Estimates, from a fitted model

# ML-estimated melting point T_m [kelvin]; ML-estimated volume per atom [Å³]; ML-estimated formation enthalpy per atom [eV atom⁻¹]
BiCl2 (P3m1) 623 28.4 -0.87
InBiS3 1108 23.6 -0.52
Na2PtCl6 666 23.8 -1.29
HoCu0.495S0.495O0.006 1620 20.9 -1.25
Tl5Ta2Se4Cl9 (Immm) 784 27.6 -1.12
GdPd2 1701 18.41 -0.86
Y7Cu16 1124 17.71 -0.24
CsPt 1019 34.8 -0.16
CaI2F8 499 16.94 -2.12
Li2CS3 690 19.72 -0.74
Na3GdCl6 875 25.3 -2.31
MoTe 1443 22.7 -0.26
Zn6S5Br2 1242 21.6 -1.01
Cd5GeP4O17 1397 12.32 -2.15
Li2CdPdS4 1066 19.18 -0.86
Gd3BS6 (Cmc21) 1602 21.0 -1.89